Surrogate-model predictions

{"compound": "anatase TiO2", "space_group": "I4_1/amd, #141", "system": "hafnium on the titanium site neighboring a titanium monovacancy", "method": "ML-HSE06", "Eb (energy released on pairing) for neutral defects [eV]": 0.15}
{"compound": "zinc blende Si0.5Ge0.5", "space_group": "F-43m, #216", "system": "phosphorus on the silicon site neighboring interstitial sodium, an ordered alloy", "method": "ML-predicted HSE06", "Eb (energy released on pairing) for P_{Si}^+ + Na_{i}^+ → (P_{Si}-Na_{i})^2+ [eV]": -0.38}
{"compound": "wurtzite ZnO", "space_group": "P6_3mc, #186", "system": "zinc-vacancy-assisted migration of zinc-site yttrium, singly negative", "method": "ML-predicted HSE06", "migration barrier [eV]": 1.31}
{"compound": "cubic CaF2", "system": "aluminum on the calcium site neighboring a fluorine monovacancy", "method": "ML-estimated HSE06", "remark": "shallow levels aren't counted", "(2+/+) defect level below the bottom of the conduction band [eV]": 2.41}
{"compound": "zinc blende AlAs", "space_group": "F-43m, #216", "system": "diffusion of interstitial iodine, singly negative", "method": "surrogate r2SCAN", "migration barrier [eV]": 1.15}
{"compound": "HfSiO4", "space_group": "I41/amd", "system": "Se on O's site next to Si on O's site", "method": "ML-HSE06", "Eb (energy released on pairing) for Se_{O}^0 + Si_{O}^0 → (Se_{O}-Si_{O})^0 [eV]": 1.39}
{"compound": "C", "space_group": "Fd-3m, #227", "system": "substitutional bismuth atom neighboring interstitial vanadium", "method": "estimated HSE06", "remark": "shallow levels aren't counted", "(2+/+) defect level above the top of the valence band [eV]": 1.58}
{"compound": "cubic CeO2", "system": "fluorine on the oxygen site neighboring interstitial copper", "method": "ML-HSE06", "Eb (energy released on pairing) for F_{O}^+ + Cu_{i}^2+ → (F_{O}-Cu_{i})^3+ [eV]": -0.13}
{"compound": "rhombohedral LaAlO3", "space_group": "R-3c", "system": "N on O's site next to Na on Al's site", "method": "ML-predicted HSE06", "remark": "shallow levels aren't counted", "(+/−) defect level above the top of the valence band [eV]": 1.82}
{"compound": "α-Al2O3", "space_group": "R-3c, #167", "system": "silver on the aluminum site neighboring an aluminum monovacancy", "method": "estimated HSE06", "remark": "shallow levels aren't counted", "(−/2−) defect level above the top of the valence band [eV]": 1.77}
{"compound": "baddeleyite (ZrO2)", "system": "zinc on the zirconium site neighboring interstitial hydrogen", "method": "ML-HSE06", "remark": "shallow levels aren't counted", "(+/−) defect level above the top of the valence band [eV]": 0.98}
{"compound": "CuAu-type In0.5Ga0.5As", "system": "zirconium on the indium site neighboring interstitial potassium, an ordered alloy", "method": "ML-estimated HSE06", "Eb (energy released on pairing) for Zr_{In}^+ + K_{i}^+ → (Zr_{In}-K_{i})^2+ [eV]": -0.27}
{"compound": "fcc Cu", "space_group": "Fm-3m, #225", "system": "copper-vacancy-assisted migration of copper-site bromine", "method": "ML-predicted r2SCAN", "migration barrier [eV]": 0.92}
{"compound": "tetragonal SrTiO3", "system": "selenium on the oxygen site neighboring an oxygen monovacancy", "method": "estimated HSE06", "Eb (energy released on pairing) for Se_{O}^2+ + V_{O}^2+ → (Se_{O}-V_{O})^4+ [eV]": 0.29}
{"compound": "4H-SiC", "space_group": "P6_3mc, #186", "system": "boron on the carbon site neighboring tellurium on the carbon site", "method": "ML-predicted HSE06", "Eb (energy released on pairing) for B_{C}^0 + Te_{C}^2+ → (B_{C}-Te_{C})^2+ [eV]": 0.54}
{"compound": "orthorhombic NiSi", "space_group": "Pnma, #62", "system": "silicon-vacancy-assisted migration of silicon-site palladium", "method": "surrogate r2SCAN", "migration barrier [eV]": 1.86}